Estimates, from a fitted model

Columns: ML-estimated bulk modulus [gigapascals]; ML-estimated Young's modulus [GPa]; ML-estimated volume per atom [Å³ per atom]; ML-estimated thermal conductivity [W m⁻¹ K⁻¹]
La-Ni-In compound LaNi4In2 is 110 106 16.69 13.5
Tl2SeBr6 is 19.3 21.9 31.3 0.472
lanthanum zinc sulfide La6ZnS10 is 71 83 23.8 1.33
potassium europium manganese phosphide KEuMn4P4 is 44.8 75 20.4 2.85
Fe1.05Te0.5S0.5 is 45.6 64 18.55 3.31
Cd3N2 is 112 106 15.48 6.5
Te0.97Se0.03 is 19.7 41.1 33.8 1.43
Fe-Os compound Fe0.08Os0.92 is 392 616 13.86 69
rubidium aluminum telluride RbAlTe2 is 16.4 22.8 36.0 1.12
lead tin oxide PbSn2O5 is 125 149 13.67 4.36
bismuth europium oxide BiEuO3 (space group No. 15) is 107 127 15.12 2.76
Ca2Cd3Si2Sb2P4 is 59 76 23.5 1.71
cerium indium germanide CeIn7Ge2 is 56 54 24.8 16.2
CsGaSiO4 is 46.7 67 16.71 2.44
Mg13As10 is 51 69 22.7 2.53
OB0.6Bi0.4Ta is 134 172 13.88 12.7
V6In3TeSe12 is 67 75 21.7 1.80
TiSO (space group No. 14) is 106 134 14.52 4.45
Ba2Sr3Si2N6 is 80 84 17.47 1.70
H2C3.94Ba0.06O3 is 11.6 16.6 11.31 3.61
Bi3O21Sm11 is 124 141 15.62 1.35
potassium iodide KI3 is 7.3 10.1 44.0 0.58
rubidium terbium holmium oxide Rb2Tb0.9Ho0.1O3 is 54 57 20.0 1.43
Zn1.944Mn0.486Pt0.47Ca0.12Al1.98Si3O12 is 192 226 10.11 4.07
PbS2Cl6 (space group C2/c) is 15.9 18.3 27.1 0.78
EuFeAsO0.8F0.2 is 75 108 17.44 2.58
manganese lead oxide MnPbO4 is 173 180 11.29 5.4
rubidium iodide RbI3 is 6.3 10.1 45.6 0.457
molybdenum vanadium sulfide Mo0.94V0.06S2 (space group No. 194) is 55 96 17.54 54
Na3PPt2Se2O6 is 44.1 53 16.12 1.66
Re-Bi compound ReBi2 is 72 80 25.0 4.92
Hf-Sn-Co compound HfSn3Co is 107 142 19.94 13.6